Surrogate-model predictions for possibly hypothetical materials (not calculations).

When ordered Sr0.5Ca0.5MnMoAs2 in No. 119 is calculated with ML-r2SCAN, the plasma frequency is 2.4 eV.